Estimated by a model fitted to DFT

formula	functional	remark	result
hexagonal manganese arsenide (10$\bar{1}$0)/orthorhombic Pb$_2$OClF (010) interface	surrogate r2SCAN+rVV10	this method failed a lab check: work of separation	work per unit area to separate the interface into two free surfaces 0.55 J m-2
tetragonal magnesium germanium phosphide (110)/cubic sodium fluoride (100) interface	surrogate r2SCAN+rVV10	-	work per unit area to separate the interface into two free surfaces 0.4 J m-2
I-43d Y2C3(110) on Pnnm Zr2Se(110)	surrogate r2SCAN+rVV10	-	work per unit area to separate the interface into two free surfaces 2.95 J m-2
cubic platinum (100)/hexagonal ytterbium disilicide (11$\bar{2}$0) interface	surrogate r2SCAN+rVV10	-	work per unit area to separate the interface into two free surfaces 4.25 J m-2
P63/mmc Mg(0001) on P-421c Pd4Se(001)	surrogate r2SCAN+rVV10	-	work per unit area to separate the interface into two free surfaces 3.35 J m-2
cubic niobium (111)/orthorhombic BeO$_2$H$_2$ (101) interface	surrogate r2SCAN+rVV10	this method failed a lab check: work of separation	work per unit area to separate the interface into two free surfaces 1.26 J m-2
yttrium (0001)/dimolybdenum nitride (001) stack	surrogate r2SCAN+rVV10	this method has passed no lab check, and failed one on pairs that react	reversible work per unit area to separate the interface into two free surfaces 3.21 J m-2
orthorhombic SRO (010)/tetragonal zirconium dihydride (101) interface	surrogate r2SCAN+rVV10	-	work per unit area to separate the interface into two free surfaces 3.79 J m-2